Rough figures, taken from calculations and perturbed at random

At the approximate HSE06 level, a N–B defect pair (N(i)–B(Al)) in AlN shows a binding energy (positive if they attract) (between neutral defects) of 1.83 eV.
At the approximate HSE06 level, As on C's site next to O on C's site in C (space group Fd-3m) (remark: As_C–O_C(0) has rearranged away from the named sites) shows a transition level below conduction band (+1/0) of 3.6 eV.
At the approximate r2SCAN level, Zr hopping between interstitial positions in fluorite-type CaF2 (4+ charge state) (remark: 2 of the search's elastic bands or relaxations gave no result, which could hide a lower path; In r2SCAN a form with the displaced host atom further from the guest, or the host further rearranged, lies up to 0.8 eV below the lowest compact form; The r2SCAN search in 324 sites also met a path whose top is at only about 2.4 eV; The lowest form's or the saddle's largest moves, in the smaller cell and then in HSE06, add up to over 0.8 Å, so HSE06's value is less sure) shows a migration barrier (in all three dimensions) of 3.06 eV.
At the approximate HSE06 level, a vacancy–Ca defect pair (Va(O)–Ca(Y)) in cubic Y2O3 shows a binding energy (positive if they attract) (Ca_Y(-1) + v_O(0) → Ca_Y–v_O(-1)) of 0.1 eV.
At the approximate HSE06 level, an O–O defect pair (O(i)–O(i)) in A-type La2O3 shows a transition level above valence band (-2/-4) of 1.86 eV.
According to approximate r2SCAN, As hopping between interstitial positions in bixbyite Sc2O3 (5+ charge state) (remark: r2SCAN's barrier changed by -0.57 eV from the smaller supercell to the larger, so it may not be converged in the cell's size) has a migration barrier (in all three dimensions) of 2.06 eV.
According to approximate HSE06, a Si–C defect pair (Si(Al)–C(O)) in alpha-Al2O3 has a binding energy (positive if they attract) (C_O(+2) + Si_Al(+1) → C_O–Si_Al(+3)) of -0.01 eV.
At the approximate HSE06 level, B on Si's site next to C on O's site in α-quartz SiO2 (space group P3221) shows a binding energy (positive if they attract) (B_Si(-1) + C_O(0) → B_Si–C_O(-1)) of -0.01 eV.
At the approximate HSE06 level, a Ge–C defect pair (Ge(Ga)–C(O)) in monoclinic Ga2O3 (remark: C_O–Ge_Ga(+5) may not be converged; the host may rearrange around C_O–Ge_Ga(+5)) shows a binding energy (positive if they attract) (C_O(+4) + Ge_Ga(+1) → C_O–Ge_Ga(+5)) of -1.59 eV.
According to approximate HSE06, a vacancy–Nb defect pair (Va(Ti)–Nb(Ti)) in anatase TiO2 (remark: the host may rearrange around v_Ti(0)) has a binding energy (positive if they attract) (Fermi level at mid-gap) of 0.46 eV.
At the approximate HSE06 level, an O–In defect pair (O(i)–In(Si)) in Si shows a binding energy (positive if they attract) (In_Si(0) + O_i(0) → In_Si–O_i(0)) of 0.28 eV.
According to approximate r2SCAN, Cu hopping between interstitial positions in rhombohedral LaAlO3 (2+ charge state, unpaired electrons: 1) has a migration barrier (in all three dimensions) of 2.36 eV.
According to approximate HSE06, a Mg–Mg defect pair (Mg(Ti)–Mg(Ti)) in tetragonal SrTiO3 (remark: sensitive to the host's soft mode; the perfect host can distort, which the reference lacks; the host may rearrange around Mg_Ti–Mg_Ti(0); the host may rearrange around Mg_Ti(0)) has a binding energy (positive if they attract) (Mg_Ti(0) + Mg_Ti(0) → Mg_Ti–Mg_Ti(0)) of 0.27 eV.
At the approximate HSE06 level, Ge on Si's site next to P on Si's site in 4H-SiC (space group P63mc) shows a binding energy (positive if they attract) (Fermi level at the valence band's top) of 0.12 eV.
At the approximate HSE06 level, a Ca–C defect pair (Ca(Ga)–C(Ga)) in GaN shows a binding energy (positive if they attract) (between neutral defects) of 3.89 eV.
At the approximate HSE06 level, a P–P defect pair (P(Si)–P(Ge)) in zinc-blende SiGe (compositionally ordered alloy) (remark: P_Ge–P_Si can rearrange into a lower defect; P_Si(+1) can rearrange into a lower defect) shows a binding energy (positive if they attract) (P_Ge(+1) + P_Si(+1) + e⁻ → P_Ge–P_Si(+1)) of -0.13 eV.
At the approximate HSE06 level, a Na–Ag defect pair (Na(Zn)–Ag(Zn)) in zinc-blende ZnS (space group F-43m) (remark: the host may rearrange around Ag_Zn–Na_Zn(+1)) shows a binding energy (positive if they attract) (Ag_Zn(+1) + Na_Zn(-1) + h⁺ → Ag_Zn–Na_Zn(+1)) of 0.67 eV.
According to approximate HSE06, a N–Li defect pair (N(O)–Li(Zn)) in InGaZnO4 (space group P2/m) (compositionally ordered alloy) (remark: the host may rearrange around Li_Zn–N_O(+6); Li_Zn–N_O(+6) may not be converged; N_O(+5) may not be converged) has a binding energy (positive if they attract) (Fermi level at the valence band's top) of 0.99 eV.
According to approximate HSE06, Mg replacing Hf in ferroelectric orthorhombic HfO2 (remark: the host may rearrange around Mg_Hf(+1); the host may rearrange around Mg_Hf(0)) has a transition level below conduction band (+1/0) of 5.42 eV.
According to approximate HSE06, a N–Ga defect pair (N(As)–Ga(As)) in GaAs has a transition level above valence band (+1/0) of 0.75 eV.
According to approximate HSE06, a F–As defect pair (F(O)–As(Ge)) in argutite (GeO2) has a binding energy (positive if they attract) (As_Ge(+1) + F_O(+1) → As_Ge–F_O(+2)) of -0.18 eV.
According to approximate HSE06, Ti hopping between interstitial positions in rhombohedral YOF (2+ charge state, unpaired electrons: 2) (remark: 1 of the search's elastic bands or relaxations gave no result, which could hide a lower path; r2SCAN's barrier changed by +0.44 eV from the smaller supercell to the larger, so it may not be converged in the cell's size; In r2SCAN the search met a form with two or more host atoms on other elements' sites, 3.8 eV under the path's top) has a migration barrier (within the (0 0 1) plane) of 4.56 eV.
According to approximate HSE06, Ga on Zr's site next to Ti on Zr's site in monoclinic ZrO2 (space group P21/c) has a transition level above valence band (0/-1) of 0.51 eV.
At the approximate HSE06 level, C hopping between interstitial positions in zircon-type HfSiO4 (4+ charge state) shows a migration barrier (along [0 0 1]) of 2.05 eV.
At the approximate HSE06 level, P migration by the interstitial mechanism in In2O3 (space group Ia-3) (bixbyite, charge +5) (remark: r2SCAN's barrier changed by -0.57 eV from the smaller supercell to the larger, so it may not be converged in the cell's size) shows a migration barrier (in all three dimensions) of 1.92 eV.
At the approximate HSE06 level, Zn on Ga's site next to a vacancy of Ga in zinc-blende GaP (space group F-43m) (remark: Zn_Ga–v_Ga(-1) can rearrange into a lower defect; the host may rearrange around Zn_Ga–v_Ga(-1); Zn_Ga–v_Ga can rearrange into a lower defect; v_Ga can rearrange into a lower defect) shows a binding energy (positive if they attract) (Zn_Ga(-1) + v_Ga(0) → Zn_Ga–v_Ga(-1)) of 0.09 eV.
At the approximate r2SCAN level, P migration by the interstitial mechanism in BeO (space group P63mc) (wurtzite, charge +5) (remark: In r2SCAN another form that isn't compact lies up to 0.1 eV below the one that the barrier counts from) shows a migration barrier (within the (0 0 1) plane) of 2.95 eV.
According to approximate HSE06, K on Sn's site next to a vacancy of Sn in α-SnO (space group P4/nmm) (remark: the host may rearrange around K_Sn–v_Sn(-1); at or just beyond a band edge in HSE06) has a transition level above valence band (-1/-3) of 0.06 eV.
At the approximate HSE06 level, a C–Al defect pair (C(B)–Al(B)) in hexagonal BN shows a binding energy (positive if they attract) (Fermi level at the valence band's top) of 0.66 eV.
According to approximate HSE06, F hopping between interstitial positions in bulk 2H-WSe2 (1- charge state) (remark: r2SCAN's barrier changed by -0.10 eV from the smaller supercell to the larger, so it may not be converged in the cell's size) has a migration barrier (within the (0 0 1) plane) of 0.56 eV.
At the approximate HSE06 level, a P–Ge defect pair (P(Si)–Ge(Si)) in β-Si3N4 (space group P63/m) shows a binding energy (positive if they attract) (Ge_Si(0) + P_Si(-1) → Ge_Si–P_Si(-1)) of 0.36 eV.
According to approximate HSE06, vacancy-assisted diffusion of substitutional In on Al sites in AlAs (3- charge state) has a migration barrier (in all three dimensions) of 1.57 eV.